Estimated by a model fitted to DFT

| formula | symmetry | system | theory | result |
|---|---|---|---|---|
| zinc-blende GaAs | F-43m | substitutional Na on the Ga sublattice next to Si in place of one Ga atom | surrogate HSE06 | charge-neutral pair binding energy 1.74 eV |
| ZrO2 | - | interstitial Fe atoms in the 0 charge state, tetragonal | ML-predicted r2SCAN | migration barrier 1.39 eV |
| α-Al2O3 | - | Sn_i(+2) | ML-HSE06 | migration barrier 2.49 eV |
| 2H-MoS2 | P63/mmc | C_Mo-Cl_i pair | ML-HSE06 | pair binding energy (C_Mo(-1) + Cl_i(0) → C_Mo–Cl_i(-1)) 1.91 eV |